* single-layer SnO in contact with ZrSiTe: ML-r2SCAN+rVV10 with HSE06 band edges (remark: this method failed a lab check) electron barrier 2.22 eV
* Al$_9$La$_3$Cs$_4$Te$_{20}$ (space group P1, No. 1), C substituting for Te: an ML model of the study of a defect (r2SCAN, against HSE06's band edges, with one trapped carrier's self-interaction removed) (remark: further charges may be stable) defect's formation energy in mid-gap, under the growth that favours it 3.17 eV
* Na$_{12}$V$_4$O$_{17}$ (space group Pm, No. 6): ML-DFT (r2SCAN) static permittivity 7.1
* ZnInGe$_3$Bi (space group P$\bar{6}$, No. 174): ML-DFT-LDA energy of formation 0.10 eV per atom
* CuLaSbI (space group R$\bar{3}$m, No. 166): ML-r2SCAN+rVV10 hole mass 1.62 m_e
* film of CdSe(110) (F$\bar{4}$3m) on NaCl(110) (Fm$\bar{3}$m), coincidence cell 2: ML-r2SCAN+rVV10 (remark: this method failed a lab check) work of separation 0.45 J/m²
* Tl2PbCr2O8 (space group R-3m), Pb vacancy, in the growth that favours it most: ML-r2SCAN with HSE06 band edges (remark: further charges may be stable) formation energy with Fermi level in mid gap 1.43 eV
* SiScO$_x$ glass (Si:Sc = 68:32): an ML model of a learned potential density 2.59 g/cm³